Machine-learning estimates, not calculations

formula	theory	remark	work of separation [J/m²]
NiSb2 (010) (Pnnm) with a TaB2 (10-11) (P6/mmm) overlayer	surrogate r2SCAN+rVV10	-	1.3
YPt3 (100) (Pm-3m) with an YSi2 (11-20) (P6/mmm) overlayer	surrogate r2SCAN+rVV10	-	3.9
CuSbS2 (001) (Pnma) with a CdGeAs2 (100) (I-42d) overlayer	surrogate r2SCAN+rVV10	-	0.7
Mg (0001) (P63/mmc) with a Pd4S (110) (P-421c) overlayer	surrogate r2SCAN+rVV10	-	3.4
P42/mnm RuO2(100) on Imma BaAg2(112)	surrogate r2SCAN+rVV10	-	2.4
RbPrSe2 (10-11) (R-3m) with an Al (100) (Fm-3m) overlayer	surrogate r2SCAN+rVV10	this method failed a lab check: work of separation	0.4
I4/mmm SrGa4(101) on P63/mmc InGaO3(0001)	surrogate r2SCAN+rVV10	this method failed a lab check: work of separation	2
Ta2C (10-10) (P-3m1) with a Ni3Si (100) (Pm-3m) overlayer	surrogate r2SCAN+rVV10	-	6
Ba2HfS4 (001) (I4/mmm) with a CaBr2 (010) (Pnnm) overlayer	surrogate r2SCAN+rVV10	-	0.4
CuGaTe2 (110) (I-42d) with a MnSb (10-10) (P63/mmc) overlayer	surrogate r2SCAN+rVV10	this method failed a lab check: work of separation	1
TiO2 (112) (I41/amd) with a ScGe (010) (Cmcm) overlayer	surrogate r2SCAN+rVV10	this method failed a lab check: work of separation	1.8
LaOF (101) (P4/nmm) with an InSe (0001) (R3m) overlayer	surrogate r2SCAN+rVV10	-	0.4